Estimates for ideal, clean interfaces

Q: What does ML-r2SCAN+rVV10 give for cubic Sc2O3 (100) with a tetragonal CoPt (001) overlayer (remark: this method failed a lab check: work of separation)?
A: The work of separation is 1.4 J/m2.

Task: estimate the ML-r2SCAN+rVV10 result for P-3m1 Ho2O2Se(0001) on F-43m BAs(111)A.
Answer: work of separation 2.14 J/m2

Q: What does ML-r2SCAN+rVV10 give for cubic Th (111) with a cubic Na (100) overlayer?
A: The work of separation is 0.74 J/m2.

Q: What does ML-r2SCAN+rVV10 give for cubic MgAl2O4 (110) with a cubic PtP2 (110) overlayer?
A: The work of separation is 1.36 J/m2.

Q: What does ML-r2SCAN+rVV10 give for monoclinic Nb2Se (100) with a cubic NbIr3 (110) overlayer?
A: The work of separation is 3.64 J/m2.

Q: What does ML-r2SCAN+rVV10 give for Mg (0001)/V-terminated V3Si (111) (remark: this method has passed no lab check, and failed one on pairs that react)?
A: The work of separation is 2.3 J/m2.

Q: What does ML-r2SCAN+rVV10 give for cubic NaCl (100) with a hexagonal PbI2 (0001) overlayer?
A: The work of separation is 0.17 J/m2.

Q: What does ML-r2SCAN+rVV10 give for tetragonal Bi2MgO6 (110) with a cubic NiAl (110) overlayer (remark: this method failed a lab check: work of separation)?
A: The work of separation is 5.68 J/m2.

Q: What does ML-r2SCAN+rVV10 give for hexagonal Co (10-10) with a rhombohedral Ti8C5 (01-15) overlayer?
A: The work of separation is 3.14 J/m2.

Q: What does ML-r2SCAN+rVV10 give for hexagonal WS2 (0001) with a cubic MgAu (100) overlayer (remark: this method failed a lab check: work of separation)?
A: The work of separation is 1.02 J/m2.

Q: What does ML-r2SCAN+rVV10 give for orthorhombic ZrSi (010) with a cubic NbO (100) overlayer?
A: The work of separation is 3.6 J/m2.

Q: What does ML-r2SCAN+rVV10 give for cubic Li2AgSb (110) with a trigonal HfS2 (0001) overlayer?
A: The work of separation is 0.62 J/m2.

Q: What does ML-r2SCAN+rVV10 give for monoclinic TaAs2 (20-1) with a hexagonal Zr3Al3C5 (0001) overlayer?
A: The work of separation is 2.39 J/m2.

Task: estimate the ML-r2SCAN+rVV10 result for cubic Li (100) with an orthorhombic PtGe2 (110) overlayer.
Answer: work of separation 1.99 J/m2

Task: estimate the ML-r2SCAN+rVV10 result for La (001)/Na2O (110) (remark: this method failed a lab check: a work of adhesion's change between two substrates).
Answer: work of separation 1.36 J/m2

Task: estimate the ML-r2SCAN+rVV10 result for cubic GaAs (111)B with a trigonal Pr2O3 (0001) overlayer.
Answer: work of separation 1.17 J/m2

Task: estimate the ML-r2SCAN+rVV10 result for hexagonal HfB2 (11-20) with a rhombohedral PtCoO2 (0001) overlayer.
Answer: work of separation 6.4 J/m2

Q: What does ML-r2SCAN+rVV10 give for cubic Ni3Si (100) with a cubic ZrW2 (110) overlayer?
A: The work of separation is 5.23 J/m2.

Task: estimate the ML-r2SCAN+rVV10 result for Fe (110)/CaCO3 (10−14) (remark: this method failed a lab check: a work of adhesion's change between two substrates).
Answer: work of separation 0.94 J/m2

Q: What does ML-r2SCAN+rVV10 give for Sr (001)/ZrSiO4 (100) (remark: this method failed a lab check: a work of adhesion's change between two substrates)?
A: The work of separation is 1 J/m2.

Task: estimate the ML-r2SCAN+rVV10 result for P4/mmm Ba2Nb5O9(001) on Pm-3m YB6(111).
Answer: work of separation 1.01 J/m2

Q: What does ML-r2SCAN+rVV10 give for orthorhombic Nb5B6 (010) with an orthorhombic Co2Si (101) overlayer?
A: The work of separation is 5.18 J/m2.

Task: estimate the ML-r2SCAN+rVV10 result for orthorhombic CaNb2O6 (100) with a cubic Na2Te (111) overlayer.
Answer: work of separation 1.14 J/m2

Task: estimate the ML-r2SCAN+rVV10 result for Os (0001)/SrSnO3 (001) (remark: this method failed a lab check: a work of adhesion's change between two substrates).
Answer: work of separation 2.12 J/m2